Estimated by a model fitted to DFT

| compound | method | remark | work of separation [J/m²] |
|---|---|---|---|
| TaSb2(10-1) on KAuO2(001) | ML-estimated r2SCAN+rVV10 | this method failed a lab check: work of separation | 0.38 |
| Cu3TaS4(110) on PbSe(110) | ML-estimated r2SCAN+rVV10 | - | 0.75 |
| VB(010) on Cr5B3(112) | ML-estimated r2SCAN+rVV10 | - | 5.28 |
| FeB(210) on PrOI(001) | ML-estimated r2SCAN+rVV10 | this method failed a lab check: work of separation | 0.37 |
| Zr(0001) coating on C49-type TiSi2(010) | ML-estimated r2SCAN+rVV10 | this method has passed no lab check, and failed one on pairs that react | 3.82 |
| LaRh2(110) on HoHg(110) | ML-estimated r2SCAN+rVV10 | - | 3.07 |
| Ni2Si(100) on LaSb5O12(10-14) | ML-estimated r2SCAN+rVV10 | this method failed a lab check: work of separation | 1.8 |
| Fm-3m Al(100) on Cmcm YGe(001) | ML-estimated r2SCAN+rVV10 | - | 1.64 |
| Ag5SbS4(010) on Ag2BaS2(0001) | ML-estimated r2SCAN+rVV10 | - | 0.48 |
| Fm-3m SrS(100) on Fm-3m NaCl(100) | ML-estimated r2SCAN+rVV10 | - | 0.31 |
| SrZn2P2(0001) on Ba2SnO4(001) | ML-estimated r2SCAN+rVV10 | - | 0.76 |
| Fd-3m MgCu2(100) on Fm-3m MgS(100) | ML-estimated r2SCAN+rVV10 | this method failed a lab check: work of separation | 0.84 |
| Pbcn W2C(010) on Fm-3m HfB12(111) | ML-estimated r2SCAN+rVV10 | - | 5.48 |
| CaTi2O4(021) on Hf(0001) | ML-estimated r2SCAN+rVV10 | - | 3.32 |
| Pm-3m FeNi3(110) on Pcca BiGaO3(100) | ML-estimated r2SCAN+rVV10 | this method failed a lab check: work of separation | 1.7 |
| R32 Ni3Se2(01-12) on Immm RbO(001) | ML-estimated r2SCAN+rVV10 | this method failed a lab check: work of separation | 0.62 |
| Nb3Au(100) on Bi2Te2S(0001) | ML-estimated r2SCAN+rVV10 | this method failed a lab check: work of separation | 2.01 |
| MgCu2(100) on K2S3(100) | ML-estimated r2SCAN+rVV10 | this method failed a lab check: work of separation | 1.6 |
| Fm-3m Co2MnAl(100) on Fm-3m BaSe(100) | ML-estimated r2SCAN+rVV10 | this method failed a lab check: work of separation | 1.11 |
| Cd(0001) on SrMg(100) | ML-estimated r2SCAN+rVV10 | - | 1.29 |
| TaS3(10-1) on CoSn2(101) | ML-estimated r2SCAN+rVV10 | - | 0.35 |
| Na(110) coating on Ni2Si(101) | ML-estimated r2SCAN+rVV10 | this method has passed no lab check, and failed one on pairs that react | 1.59 |
| NdPt2(110) on Nb3Sn(100) | ML-estimated r2SCAN+rVV10 | - | 3.85 |
| Co2MnSn(111) on KNdS2(0001) | ML-estimated r2SCAN+rVV10 | this method failed a lab check: work of separation | 0.56 |
| Pm-3m ScAl3(110) on Pa-3 PdAs2(100) | ML-estimated r2SCAN+rVV10 | - | 2.28 |
| Tl(0001) coating on MoO2(100) | ML-estimated r2SCAN+rVV10 | this method has passed no lab check, and failed one on pairs that react | 0.74 |
| GdGaO3(001) on GaP(110) | ML-estimated r2SCAN+rVV10 | - | 1.54 |
| I4/mmm Pt2Si(100) on Fm-3m AgBr(100) | ML-estimated r2SCAN+rVV10 | this method failed a lab check: work of separation | 1.22 |
| V3Sn(100) on CuSe2(010) | ML-estimated r2SCAN+rVV10 | - | 2.89 |
| Er(0001) on KNdS2(10-11) | ML-estimated r2SCAN+rVV10 | this method failed a lab check: work of separation | 1.15 |
| Bi(0001) on TiSi2(111) (C54 structure) | ML-estimated r2SCAN+rVV10 | this method has passed no lab check, and failed one on pairs that react | 0.62 |
| Pm-3m ScAl3(111) on Pm-3m LaPd3(100) | ML-estimated r2SCAN+rVV10 | - | 3.72 |